Predictions of a model fitted to DFT for materials that may not exist (not simulated directly)

Crystal & Space group & System & Method & Remark & Result \\
\hline
C6H5N3O & P2_1/c, #14 & - & ML-r2SCAN+rVV10 & - & hole effective mass 5.6 m0 \\
(101)-oriented Mg4Be2Zn3Se9 surface & Pnma, #62 & from the bulk band edges & ML-HSE & - & ionisation energy 6.49 eV \\
Pb(111) on LiTaO3(11−20) (lithium niobate type) & - & - & ML-r2SCAN+rVV10 with HSE06 band edges & - & n-type barrier height 0.94 eV \\
monolayer BiOBr on As(0001) & - & - & ML-r2SCAN+rVV10 & - & unrelaxed work of adhesion 0.24 J/m² \\
MgS0.25Te0.75/In0.0625Ga0.9375Sb on In0.25Al0.75Sb(001) & - & - & ML-HSE06 + spin-orbit coupling & this method failed a lab check & VBO (MgS0.25Te0.75 relative to In0.0625Ga0.9375Sb) -1.57 eV \\
Hf2Te & P63/mmc & Te migration by the vacancy mechanism, path: the easiest & ML-r2SCAN on a learned potential's paths & - & activation barrier for hopping 2.39 eV \\
(001)-oriented RbSrLa6VTe3S10 surface & P-1, #2 & from the bulk band edges & ML-HSE & - & ionisation energy 4.34 eV \\
CrB on BP(001) & - & - & ML-r²SCAN & - & areal energy density of the interface 2.49 J/m² \\
Sn & R-3m & dilute Au solute & ML-r2SCAN+rVV10 & - & ΔH_sol (elemental solute reference) 0.45 eV \\
Nb3Ni on amorphous Al2O3 & - & - & ML-r²SCAN & a learned potential made the glass; this method failed a lab check & effective work function 3.93 eV \\
melt-quenched amorphous C40Ni27Ta22N11 (density 2.934 g/cm³) & - & - & ML-r2SCAN+rVV10 & a learned potential made the glass & elastic modulus 325 GPa \\
melt-quenched amorphous Si75H20C5 (density 2.303 g/cm³) & - & - & ML-r2SCAN+rVV10 & a learned potential made the glass & elastic modulus 104 GPa \\